{"formula": "Lu₅Rh₄Ir", "sg": "P4/mmm", "xc": "ML-DFT-r2SCAN", "ε_2 at 633 nm": 9.7}